These calculated values have been blurred a little, so none is exact

According to approximate hybrid DFT (HSE06), a Si-on-Zr substitution adjacent to a Sr-on-Zr substitution in baddeleyite (ZrO2) (remark: the host may rearrange around Si_Zr–Sr_Zr(0)) has a (0/-2) level relative to the valence band maximum of 2 eV.
At the approximate hybrid DFT (HSE06) level, a P-on-C substitution adjacent to interstitial C in 4H-SiC (remark: P_C–C_i(0) is lower with its parts further apart) shows a (0/-1) level relative to the valence band maximum of 2.64 eV.
According to approximate hybrid DFT (HSE06), Be on Ga's site next to Zn on Ga's site in β-Ga2O3 [C2/m] (remark: the host may rearrange around Be_Ga–Zn_Ga(+1)) has a (+1/0) level relative to the valence band maximum of 0.57 eV.
According to approximate hybrid DFT (HSE06), an Al-on-Hf substitution adjacent to the Cu interstitial in monoclinic HfO2 [P2_1/c] has a (+2/+1) level relative to the valence band maximum of 1.18 eV.